Estimates, from a fitted model

# ML-estimated highest optical mode frequency [cm⁻¹]; ML-estimated formation enthalpy [eV/at.]
Mn0.73Fe0.27CO3 is 1471, -1.74
TaAg0.6Tl0.4Ge3S9 is 484, -0.56
PrMnS3 is 357, -1.68
DyRu4As12 is 306, -0.48
Al3P2Sb (F-43m) is 428, -0.59
C8CuH4N4NiO4 is 3095, -0.24
Zn3Zr is 222, -0.36
H14Ga4Se13 is 2311, -0.33
Nd3MgC is 343, -0.26
Ta3VSe6 is 304, -0.94
Rb2FeAgBr6 is 220, -1.23
Rb2Pr2Zr3O10 is 743, -3.48
MnPS2.1Se0.9 is 575, -0.65
Rb2.1Na0.9AsS4 (P-421c, No. 114) is 439, -1.01
SrNdGaO4 is 659, -3.12
Nd4SMg is 244, -0.76